Estimated by a model fitted to DFT

At the ML-r²SCAN+rVV10 level, Ni(111)/ZnTiO<sub>3</sub>(10−14) (remark: this method failed a lab check: a work of adhesion's change between two substrates) shows an ideal work of separation of 1.58 J m-2.
At the ML-r²SCAN+rVV10 level, orthorhombic GeSe(100) on a trigonal La<sub>2</sub>O<sub>3</sub>(01-11) substrate shows an ideal work of separation of 0.66 J m-2.
According to ML-r²SCAN+rVV10, cubic V<sub>3</sub>Ge(100) on a fcc Ag(100) substrate has an ideal work of separation of 2.36 J m-2.
At the ML-r²SCAN+rVV10 level, AuCu3-type TmIn<sub>3</sub>(100) on a cubic LaN(100) substrate (remark: this method failed a lab check: work of separation) shows an ideal work of separation of 1.28 J m-2.
According to ML-r²SCAN+rVV10, Pnma YCuS2(100) on P21/m In6S7(001) has an ideal work of separation of 0.62 J m-2.
At the ML-r²SCAN+rVV10 level, P42/mnm Ti2N(210) on F-43m AlP(110) (remark: this method failed a lab check: work of separation) shows an ideal work of separation of 2.48 J m-2.
At the ML-r²SCAN+rVV10 level, Pnma CaH2(001) on F-43m BN(110) shows an ideal work of separation of 1.26 J m-2.
According to ML-r²SCAN+rVV10, hexagonal Sr(10-10) on an orthorhombic PdGe(011) substrate has an ideal work of separation of 2.12 J m-2.
According to ML-r²SCAN+rVV10, hexagonal ZrB<sub>2</sub>(11-20) on a MoSi2-type OsAl<sub>2</sub>(101) substrate (remark: this method failed a lab check: work of separation) has an ideal work of separation of 3.76 J m-2.
At the ML-r²SCAN+rVV10 level, B2 TiRe(110) on an orthorhombic SrRuO<sub>3</sub>(100) substrate shows an ideal work of separation of 3.68 J m-2.
At the ML-r²SCAN+rVV10 level, α-V<sub>3</sub>S(110) on a cubic ScAl<sub>3</sub>(110) substrate shows an ideal work of separation of 2.4 J m-2.
At the ML-r²SCAN+rVV10 level, I4/mmm ZrH2(101) on I4/mcm TlInSe2(211) (remark: this method failed a lab check: work of separation) shows an ideal work of separation of 0.94 J m-2.
According to ML-r²SCAN+rVV10, tetragonal Nb<sub>4</sub>N<sub>5</sub>(100) on a hexagonal PrBr<sub>3</sub>(11-20) substrate (remark: this method failed a lab check: work of separation) has an ideal work of separation of 0.73 J m-2.
At the ML-r²SCAN+rVV10 level, A15 Nb<sub>3</sub>Te(110) on a hexagonal Ta<sub>4</sub>AlC<sub>3</sub>(0001) substrate shows an ideal work of separation of 4.36 J m-2.
According to ML-r²SCAN+rVV10, tetragonal MoSi<sub>2</sub>(101) on an orthorhombic PbCl<sub>2</sub>(101) substrate (remark: this method failed a lab check: work of separation) has an ideal work of separation of 0.9 J m-2.
At the ML-r²SCAN+rVV10 level, B2 ErMg(110) on a hexagonal WS<sub>2</sub>(0001) substrate (remark: this method failed a lab check: work of separation) shows an ideal work of separation of 1.33 J m-2.